Q: What does ML-DFT-HSE06 give for MgBe2In2N4 [P-3m1, No. 164] (remark: without LO-TO splitting)?
A: The highest Γ-point phonon frequency is 857 cm^-1.

Q: What does ML-DFT-r2SCAN give for RbK2Ho(VO4)2 [P-3m1, No. 164]?
A: The ion-clamped dielectric constant is 3.16.

Task: estimate the ML-r²SCAN with HSE06's shift result for Si0.73La0.27OxNy glass (N/(N+O) = 0.16) (remark: a learned potential made the glass; this method failed a lab check).
Answer: estimated Tauc gap 5.44 eV

Task: estimate the ML-r²SCAN+rVV10 with HSE06 band edges result for Pt3Sn(111) on SrF2(110) (fluorite structure).
Answer: electron barrier height 4.53 eV

Q: What does ML-DFT-r2SCAN give for In2Ta4O11 [R-3c, No. 167] (temperature: 300)?
A: The mean κ_lat at 300 K with no phonon–isotope scattering (r2SCAN phonon BTE) is 1.45 W m⁻¹ K⁻¹.

Task: estimate the ML-DFT-r2SCAN result for InSi2BiO6 [R32, No. 155] (at T = 300 K).
Answer: κ_lat without phonon-isotope scattering 1.65 W m⁻¹ K⁻¹

Task: estimate the ML-DFT-HSE06 result for Ni on the S site (Ni_{S}) in CuCdGaS3 [Cm, No. 8] (remark: further charges may be stable).
Answer: (0/1-) defect level above the top of the valence band 1.06 eV

Task: estimate the ML-DFT-r2SCAN result for an isolated Si solute atom in Ir [Fm-3m, No. 225].
Answer: enthalpy of solution from the pure element -0.43 eV

Q: What does ML-r²SCAN+rVV10 with HSE06 band edges give for the Cu3Au (111)–tetragonal zirconia-type ZrO2 (001) interface?
A: The electron barrier height is 1.23 eV.

Q: What does ML-r²SCAN with hybrid band edges give for the interface between a-Lu0.8Zr0.2O0.97N0.42 and GaN (remark: a learned potential made the glass; this method failed a lab check)?
A: The electron tunneling barrier is 0.95 eV.

Task: estimate the ML-DFT-r2SCAN result for Zr5Au6 [Cmmm, No. 65].
Answer: formation energy per atom -0.57 eV per atom

Q: What does ML-r²SCAN+rVV10 give for the SrAgScTe3 (0001) surface [R3, No. 146]?
A: The ionization potential (IP) is 5.10 eV.

Q: What does ML-r²SCAN+rVV10 with HSE06 band edges give for the Ga (010)–CaF2 (110) interface?
A: The electron barrier height is 4.18 eV.

Q: What does ML-DFT-HSE06 give for MnZn12PbO16 [Aem2, No. 39]?
A: The estimated Eg is 1.73 eV.

Q: What does ML-DFT-r2SCAN give for a neutral vacancy on the N sublattice (V_{N}) in Nb2Zr2N3 [C2/m, No. 12] (N-rich regime)?
A: The ΔEf is 3.33 eV.

Q: What does ML-DFT-r2SCAN give for InGaAsP [Pmm2, No. 25]?
A: The low-frequency dielectric constant is 13.9.